Surrogate-model predictions

ML-predicted HSE06 gives a nearest-neighbor pair of a Li_i interstitial and an extra, interstitial Fe atom in wurtzite ZnO a binding energy (positive if they attract) (Fermi level at the valence band's top) of -1.11 eV. estimated DFT-HSE06 gives the complex formed by a H interstitial defect and a vanadium interstitial defect in beta-N4Si3 an E_bind (isolated defects minus complex) for neutral pair from neutral constituents of 2.94 eV. estimated HSE06 predicts that substitutional Ta on the Hf site in the first coordination shell of a single W atom replacing Hf in ferroelectric orthorhombic HfO2 (remark: shallow levels aren't counted) has a location of ε(+3/+2) above the valence band edge of 2.92 eV. ML-HSE06 gives a nearest-neighbor pair of a vacant Si site and Sn in place of one C atom in 4H-SiC a binding energy of the pair in charge state -2 of 4.16 eV.